{"formula": "InTeI (2 0 -1)", "sg": "P21/c, monoclinic", "xc": "ML-r2SCAN+rVV10", "surface energy [J/m2]": 0.16}
{"formula": "K3La(PO4)2", "sg": "P21/m, monoclinic", "xc": "ML-r2SCAN+rVV10", "hole mass [m_e]": 10.2}
{"formula": "orthorhombic SnS (100) deposited on tetragonal Ba3TiS5 (001)", "xc": "ML-r2SCAN+rVV10 with HSE06 band edges", "valence offset (film less substrate) [eV]": 0.37}
{"formula": "Mg8ZnIrPt", "sg": "Immm, orthorhombic", "xc": "ML-DFT-r2SCAN", "estimated band gap [eV]": 0.00}
{"formula": "La4Co2As5", "sg": "P-3m1", "xc": "ML-DFT-r2SCAN", "shear modulus [GPa]": 42.4}
{"formula": "amorphous Al68Te25Ti7 oxide", "xc": "ML-r2SCAN+rVV10", "remark": "a learned potential made the glass", "formation energy [eV/atom]": -2.63}
{"formula": "Pnma TlAgTe(100) on P63/mmc Zr2N2S(0001)", "xc": "ML-r2SCAN+rVV10 with HSE06 band edges", "valence offset (film less substrate) [eV]": 0.96}
{"formula": "NaIH2Cl8", "sg": "C2/m, monoclinic", "xc": "ML-r2SCAN+rVV10", "hole mass [m_e]": 3.16}
{"formula": "CsLuMn3TeO8 (0 0 1)", "sg": "P-1, triclinic", "xc": "ML-r2SCAN+U", "ionization potential [eV]": 2.62}
{"formula": "Ni3Ge (1 0 -1)", "sg": "C2/m, monoclinic", "xc": "ML-DFT-r2SCAN", "work function [eV]": 4.67}
{"formula": "Bi2S3", "sg": "Pnma", "case": "Bi on S's site, in the growth that favours it most", "xc": "ML-r2SCAN+rVV10 with HSE06 band edges", "remark": "further charges may be stable", "formation energy with Fermi level in mid gap [eV]": 0.83}
{"formula": "GaSb0.3125As0.6875/In0.8125Al0.1875As0.9375P0.0625 heterojunction on InP(110)", "xc": "ML-HSE06 + SOC", "remark": "this method failed a lab check", "electron barrier from the first layer into the second [eV]": -0.06}